Output of a DFT surrogate for possibly hypothetical materials (not simulated directly).

[ML-r²SCAN+U] Tl₅CoO₄ (thallium cobalt oxide) in P2/m: mean field temperature = 78 K